Throughout this document, values are a machine-learned model's estimates of what the named functional would produce, not calculations or measurements. Some random noise has been added.

ML-predicted r2SCAN+rVV10 predicts the separation energy per unit area (after relaxation, impurity kept on the side that minimizes the energy) for Au(111) on B-ended ReB2(0001) (rhenium diboride structure) with 0.71 ML of N trapped beneath the film (remark: this method has passed no lab check, and failed one on pairs that react) to be 0.4 J/m2.
The entry for Au(111) deposited over O at a dose of 1.2e15 cm^-2 on PdCoO2(01-12) (delafossite structure) (remark: this method has passed no lab check, and failed one on pairs that react) records the ML-predicted r2SCAN+rVV10 relaxed separation energy per unit area as about 0.6 J/m².
Using ML-predicted r2SCAN, we find that the relaxed separation work (lower of the values for leaving the impurity on the film or on the substrate) for an overlayer of Fe(110) on caesium chloride-type RuSi(110) with a sheet density of 1.1e15 Cl atoms per cm² at the buried interface (remark: not checked against measurements) is about 0.3 J/m2.
Note on an interface holding 8.1e14 O atoms per square centimetre between Ru(0001) and Si-ended La2SiO5(010) (X1 oxyorthosilicate structure) (remark: not checked against measurements): relaxed work of separation (cost per unit area of detaching the film, with the impurity on the more favourable face) with ML-predicted r2SCAN is 0.4 J/m².
Next is Sn(100) deposited over B at 5.6 atoms per nm² on tetragonal zirconia-type ZrO2(001) (remark: not checked against measurements), where ML-predicted r2SCAN puts the interfacial work of separation at about 0.46 J/m².
System: a film of In(101) on B-ended CuAl2-type Mo2B(001) with 0.55 ML of C at the interface (remark: this method has passed no lab check, and failed one on pairs that react); functional: ML-predicted r2SCAN+rVV10; relaxed work of separation (cost per unit area of detaching the film, with the impurity on the more favourable face): 1.5 J/m2.
The ML-predicted r2SCAN+rVV10 work of separation for Al(001) bonded to aluminium diboride-type MgB2(10-11) with B at a coverage of 1.00 ML in between (remark: this method has passed no lab check, and failed one on pairs that react) is about 2.5 J/m2.
According to ML-predicted r2SCAN+rVV10, the work of separation after relaxation for Ir(111) on ZrO2(101) (tetragonal zirconia structure) with 4.4 atoms of B per square nanometre trapped beneath the film (remark: this method failed a lab check: a work of adhesion's change between two substrates) equals 2.1 J/m2.
For HfO2(-111) (baddeleyite structure) coated with Ta(110), with F at 1/3 monolayer coverage at the boundary (remark: this method failed a lab check: a work of adhesion's change between two substrates), the ML-predicted r2SCAN+rVV10 relaxed film-substrate work of separation is 1.5 J/m².
At the ML-predicted r2SCAN+rVV10 level, the relaxed work of separation for the Nb(110)/CuAl2-type Ta2B(101) stack with Si at a dose of 5.7e14 cm^-2 between the layers (remark: this method has passed no lab check, and failed one on pairs that react) is 3.9 J/m².
For Sr-ended SrMoO3(001) (cubic perovskite structure) covered first with 0.86 ML of H and then with Sb(0001) (remark: this method has passed no lab check, and failed one on pairs that react), the ML-predicted r2SCAN+rVV10 relaxed work of separation is 0.6 J/m2.
According to ML-predicted r2SCAN+rVV10, the relaxed work of adhesion for Pd(001) bonded to Al2O3(11-20) (corundum structure) with B at an areal density of 12.6 nm^-2 in between (remark: this method failed a lab check: a work of adhesion's change between two substrates) equals 1.0 J/m2.
In the ML-predicted r2SCAN+rVV10 description of an interface holding a sheet density of 6.5e14 N atoms per cm² between Co(0001) and SiO2(0001) (quartz structure) (remark: this method failed a lab check: a work of adhesion's change between two substrates), the relaxed separation energy per unit area is 0.4 J/m².
